These calculated values have been blurred a little, so none is exact.

Approximate r²SCAN+rVV10 with HSE06 band edges electron barrier from ZrNBr into PtS2 for PtS2 on ZrNBr: about 0.47 eV.
Q: What is the approximate r²SCAN+rVV10 with HSE06 band edges electron barrier from MoSe2 into HfSeS for HfSeS on MoSe2? A: -1.01 eV.
For the electron barrier from MoS2 into Bi2Te2Se of a vertical Bi2Te2Se/MoS2 heterostructure of monolayers, approximate r²SCAN+rVV10 with HSE06 band edges yields about -1.15 eV.
The approximate r²SCAN+rVV10 with HSE06 band edges number for the electron barrier from WTe2 into PtSe2 of a vertical PtSe2/WTe2 heterostructure of monolayers is -0.27 eV.
The approximate r²SCAN+rVV10 with HSE06 band edges data give the electron barrier from BiBrTe into CaI2 for CaI2 on BiBrTe as 2.27 eV.
Note on a vertical WSeS/PtTe2 heterostructure of monolayers: electron barrier from PtTe2 into WSeS with approximate r²SCAN+rVV10 with HSE06 band edges is about -0.05 eV.
The approximate r²SCAN+rVV10 with HSE06 band edges prediction for the electron barrier from GaS into WS2 of WS2 on GaS is about -0.35 eV.
[approximate r²SCAN+rVV10 with HSE06 band edges] The electron barrier from GaSe into phosphorene for phosphorene on GaSe is about -0.2 eV.
